These calculated values have been blurred a little, so none is exact

When Sc on Al's site next to a vacancy of Al in wurtzite AlN in P63mc is calculated with approximate HSE06 (remark: Sc_Al–v_Al can rearrange into a lower defect; v_Al can rearrange into a lower defect), the binding energy, neutral complex from neutral partners is 0.12 eV. We ran approximate HSE06 on a complex of boron replacing a silicon atom and phosphorus replacing a silicon atom in silicon and found that its energy released by the reaction B_Si(-1) + P_Si(+1) → B_Si–P_Si(0) is 0.5 eV. When a complex of substitutional Be on the B site and Mg at a site normally held by B at nearest-neighbour separation in zinc-blende BN is calculated with approximate HSE06, the binding energy (positive if they attract) (Fermi level at the valence band's top) is 0.76 eV. We ran approximate HSE06 on Al occupying one Hf site and one Si atom in place of a host Hf atom side by side in HfO2 in Pca21 and found that its pair binding energy (Al_Hf(0) + Si_Hf(0) → Al_Hf–Si_Hf(0)) is 0.88 eV. We ran approximate HSE06 on the nearest-neighbour configuration of the As_Si substitutional defect and substitutional N on the C site in 4H-SiC and found that its binding energy (positive if they attract) (between neutral defects) is 1.75 eV. We ran approximate HSE06 on N occupying one O site as a nearest neighbour of the C_Si substitutional defect in α-quartz SiO2 in P3221 and found that its binding energy of the neutral pair is 0.5 eV. We ran approximate HSE06 on substitutional F on the O sublattice beside a F atom occupying an O site in HfZrO4 in Pc (an ordered alloy) and found that its binding energy (positive if they attract) (Fermi level at the conduction band's bottom) is 0.86 eV. We ran approximate HSE06 on the Al_In-Mo_In complex in bixbyite In2O3 in Ia-3 and found that its binding energy (positive if they attract) (Fermi level at the host's own trapped hole's level) is -0.27 eV.